Surrogate-model predictions

ML-estimated HSE06 gives the Ta_Hf-Co_i complex in monoclinic HfO2 in P21/c a charge-neutral pair binding energy of 0.43 eV. ML-HSE06 predicts that Na on the C sublattice with the C interstitial as its nearest neighbour in 4H-SiC has a stabilization energy of the pair in Na_C(+1) + C_i(+2) → Na_C–C_i(+3) of 2.92 eV. ML-predicted HSE06 gives the B_Al-La_Al complex in α-Al2O3 a binding energy (positive if they attract) (B_Al(-2) + La_Al(0) → B_Al–La_Al(-2)) of 1.06 eV.